As a reference point, TeSb has an ML-estimated highest phonon frequency of 163 cm⁻¹.
As a reference point, In2Ge2Pb2O9 has an ML-estimated highest phonon frequency of 928 cm⁻¹.
As a reference point, Rb6Tc2Ir3Cl26 has an ML-estimated highest phonon frequency of 336 cm⁻¹.